Formula & Functional & Remark & Mass density ρ$_m$ [g/cm³] \\
\hline
a-Ti$_{0.76}$La$_{0.24}$O$_{1.88}$ & ML-r²SCAN+rVV10 & a learned potential made the glass & 4.65 \\
amorphous titanium yttrium oxynitride (Y/(Ti+Y) = 0.36, N/(N+O) = 0.35) & ML-r²SCAN+rVV10 & a learned potential made the glass & 4.56 \\
a-B$_{0.75}$Ga$_{0.12}$Sc$_{0.1}$P$_{0.03}$O$_{1.53}$ & ML-r²SCAN+rVV10 & a learned potential made the glass & 2.43 \\
a-Ge$_{0.48}$Al$_{0.35}$P$_{0.17}$O$_{1.91}$ & ML-r²SCAN+rVV10 & a learned potential made the glass & 3.31 \\
a-Zr$_{0.96}$Ba$_{0.04}$O$_{1.96}$ & ML-r²SCAN+rVV10 & a learned potential made the glass & 5.48 \\
a-Al$_{0.59}$La$_{0.17}$Zr$_{0.15}$Sr$_{0.09}$O$_{1.53}$ & ML-r²SCAN+rVV10 & a learned potential made the glass & 4.29 \\
a-Nb$_{0.51}$Bi$_{0.38}$W$_{0.11}$O$_{2.17}$ & ML-r²SCAN+rVV10 & a learned potential made the glass & 6.14 \\
a-ZnSnO$_x$ (Zn:Sn = 94:6) & ML-r²SCAN+rVV10 & a learned potential made the glass & 5.64 \\